La2Ni6Al3 (P-62m) by ML-r2SCAN meta-GGA => stiffness matrix element C$_{33}$ 151 GPa
Ba$_{3}$CaZn$_{11}$In$_{4}$Pt$_{3}$ (P$\bar{4}$m2, tetragonal) by ML-r2SCAN meta-GGA => Im ε$_{inter}$ at ħω = 0.75 eV 52
69.3HfO$_{2}$·17.6Bi$_{2}$O$_{3}$·13.1B$_{2}$O$_{3}$ glass by ML-r2SCAN+rVV10 (remark: a learned potential made the glass) => average cation coordination number 5.52
Ho$_{3}$Si$_{6}$N$_{11}$ (P4bm, tetragonal) by ML-r2SCAN meta-GGA => magnitude of the hydrostatic piezoelectric coefficient d$_{h}$ 6.84 pC/N